Learned estimates of DFT results for real and hypothetical materials (not simulated directly):

At the ML-r²SCAN+rVV10 shifted to the HSE06 gap level, Ta₃SeClBr₆ (space group P3m1) shows a static electronic birefringence of 0.33.

According to ML-r²SCAN shifted to the HSE06 gap, TlCuZrS₃ (space group P2₁/m) has a static electronic birefringence of 0.208.

According to ML-r²SCAN+U+rVV10 shifted to the HSE06 gap, Mn₃Fe₄GeIr₂Br₂₄ (space group Cm) has a static electronic birefringence of 0.115.

At the ML-r²SCAN+U shifted to the HSE06 gap level, K₃Cd₂AcO₆ (space group Cc) shows a static electronic birefringence of 0.158.

According to ML-r²SCAN shifted to the HSE06 gap, PaTa₃Au₄S₁₂ (space group Pnma) has a static electronic birefringence of 0.28.

At the ML-r²SCAN shifted to the HSE06 gap level, YCoS₃ (space group Pnma) shows a static electronic birefringence of 0.30.

According to ML-r²SCAN+rVV10 shifted to the HSE06 gap, C11H12N2O9 (space group P-1) has a static electronic birefringence of 0.38.

At the ML-r²SCAN shifted to the HSE06 gap level, InGaNiSe₄ (space group P-1) shows a static electronic birefringence of 0.251.

At the ML-r²SCAN+U shifted to the HSE06 gap level, Ti₃Mn₂Sb(PO₄)₆ (space group R3) shows a static electronic birefringence of 0.045.

At the ML-r²SCAN shifted to the HSE06 gap level, Li₂YInS₄ (space group P-1) shows a static electronic birefringence of 0.066.

According to ML-r²SCAN+rVV10 shifted to the HSE06 gap, Bi₃PS₃ (space group P2₁/m) has a static electronic birefringence of 1.15.

According to ML-r²SCAN+rVV10 shifted to the HSE06 gap, C4H3NaN2O (space group P21/c) has a static electronic birefringence of 0.36.

According to ML-r²SCAN+rVV10 shifted to the HSE06 gap, YInTe₃ (space group Pm) has a static electronic birefringence of 0.205.

At the ML-r²SCAN+rVV10 shifted to the HSE06 gap level, Si₁₆H₁₈Sb₂ (space group P-1) shows a static electronic birefringence of 0.208.

At the ML-r²SCAN+rVV10 shifted to the HSE06 gap level, BeZnSi₂As₄ (space group Pc) shows a static electronic birefringence of 0.033.

At the ML-r²SCAN+rVV10 shifted to the HSE06 gap level, Ga₂BeCl₈ (space group C2/m) shows a static electronic birefringence of 0.070.

According to ML-r²SCAN+rVV10 shifted to the HSE06 gap, ordered Na₂.₅K₀.₅Bi (space group P-6m2) has a static electronic birefringence of 0.146.

According to ML-r²SCAN+rVV10 shifted to the HSE06 gap, (CNSe₃Br)(NiF₆) (space group P-1) has a static electronic birefringence of 0.45.

According to ML-r²SCAN shifted to the HSE06 gap, Na₅Li₃Ti₂Se₈ (space group C2/c) has a static electronic birefringence of 0.062.

According to ML-r²SCAN+rVV10 shifted to the HSE06 gap, P₁₉H₁₅BrO₄ (space group P-1) has a static electronic birefringence of 0.149.

At the ML-r²SCAN shifted to the HSE06 gap level, Cs₂Na₃NpO₆ (space group C2/m) shows a static electronic birefringence of 0.0196.

According to ML-r²SCAN+rVV10 shifted to the HSE06 gap, Sc₄GeSe₇ (space group Pc) has a static electronic birefringence of 0.157.

At the ML-r²SCAN+rVV10 shifted to the HSE06 gap level, C16H18Ru2 (space group P-1) shows a static electronic birefringence of 0.196.

At the ML-r²SCAN shifted to the HSE06 gap level, K₂Na₃FeO₄ (space group Pnnm) shows a static electronic birefringence of 0.0182.

At the ML-r²SCAN+rVV10 shifted to the HSE06 gap level, Li₃Pu₂ZnI₄Cl₆ (space group P1) shows a static electronic birefringence of 0.232.

At the ML-r²SCAN shifted to the HSE06 gap level, Na₃YCr₂S₆ (space group C2/m) shows a static electronic birefringence of 0.217.

According to ML-r²SCAN shifted to the HSE06 gap, Eu₂Mg(BO₃)₂ (space group C2/m) has a static electronic birefringence of 0.101.

According to ML-r²SCAN+rVV10 shifted to the HSE06 gap, ordered BaI₀.₅Cl₁.₅ (space group P-4m2) has a static electronic birefringence of 0.0048.

According to ML-r²SCAN shifted to the HSE06 gap, SrZn2Ga2N4 (space group Cm) has a static electronic birefringence of 0.052.

According to ML-r²SCAN shifted to the HSE06 gap, Cs₇AgRh₈Br₃₂ (space group P-1) has a static electronic birefringence of 0.042.

At the ML-r²SCAN shifted to the HSE06 gap level, NaCaBF6 (space group P42nm) shows a static electronic birefringence of 0.0085.

At the ML-r²SCAN shifted to the HSE06 gap with spin–orbit coupling level, K₂SrCdBr₆ (space group P4/mmm) shows a static electronic birefringence of 0.0144.